Estimated by a model fitted to DFT

- Pm-3m TmAu(100) on I-42d CuInTe2(103): surrogate r²SCAN+rVV10 (remark: this method failed a lab check: work of separation) work of interfacial separation 2.22 J m-2
- titanium aluminide (110) deposited on gold(111): surrogate r²SCAN+rVV10 work of interfacial separation 3.16 J m-2
- PtGeSe(010) deposited on indium phosphide (100): surrogate r²SCAN+rVV10 work of interfacial separation 0.84 J m-2
- pentavanadium trisilicide (101) deposited on V3S(101): surrogate r²SCAN+rVV10 work of interfacial separation 4.73 J m-2
- Pm-3m SrMg(110) on Fm-3m PbS(110): surrogate r²SCAN+rVV10 (remark: this method failed a lab check: work of separation) work of interfacial separation 1.3 J m-2
- pentavanadium trisilicide (101) deposited on titanium silicon carbide (0001): surrogate r²SCAN+rVV10 work of interfacial separation 4.3 J m-2
- terbium(10-11) deposited on trigonal lanthanum oxide (0001): surrogate r²SCAN+rVV10 (remark: this method failed a lab check: work of separation) work of interfacial separation 1.34 J m-2
- trivanadium silicide (110) deposited on hafnium ditelluride (0001): surrogate r²SCAN+rVV10 work of interfacial separation 1.76 J m-2
- R-3m PtCoO2(0001) on P-4m2 AlInAs2(100) [zincblende (110)]: surrogate r²SCAN+rVV10 (remark: this method failed a lab check: work of separation) work of interfacial separation 3.9 J m-2
- I4/mmm In(101) on R-3m NaLuS2(10-14): surrogate r²SCAN+rVV10 (remark: this method failed a lab check: work of separation) work of interfacial separation 0.49 J m-2
- Pm-3m HfRu(110) on Pa-3 CuS2(110): surrogate r²SCAN+rVV10 work of interfacial separation 3.61 J m-2
- monoclinic molybdenum dioxide (100) deposited on ScAlN2(100) [wurtzite (11-20)]: surrogate r²SCAN+rVV10 (remark: this method failed a lab check: work of separation) work of interfacial separation 2.89 J m-2
- cadmium(0001)/rock salt-structured titanium carbide (001) stack: surrogate r²SCAN+rVV10 (remark: this method has passed no lab check, and failed one on pairs that react) work of separation (WoS) 1.27 J m-2
- P-62m CaAgP(0001) on P63mc CdS(10-10): surrogate r²SCAN+rVV10 work of interfacial separation 1.02 J m-2
- tantalum nitride (10-11) (P-62m) deposited on cesium hexachlorostannate (100): surrogate r²SCAN+rVV10 (remark: this method failed a lab check: work of separation) work of interfacial separation 0.43 J m-2
- osmium(10-11) deposited on bismuth oxybromide (001): surrogate r²SCAN+rVV10 (remark: this method failed a lab check: work of separation) work of interfacial separation 0.57 J m-2